Estimated by a model fitted to DFT

With estimated r2SCAN+rVV10, we obtain for a hexagonal Ru(0001)/hexagonal BaAg$_{5}$(10$\bar{1}$0) junction a work of separation of 2.6 J/m2.
With estimated r2SCAN+rVV10, we obtain for a cubic LaMg(110)/CaF2-type NiSi$_{2}$(110) junction a work of separation of 3.1 J/m2.
With estimated r2SCAN+rVV10, we obtain for a cubic CaS(100)/tetragonal BiOI(001) junction a work of separation of 0.3 J/m2.
Calculations on a tetragonal MoO$_{2}$(100)/tetragonal CdSnAs$_{2}$(101) junction with estimated r2SCAN+rVV10 (remark: this method failed a lab check: work of separation) yield a work of separation of 0.4 J/m2.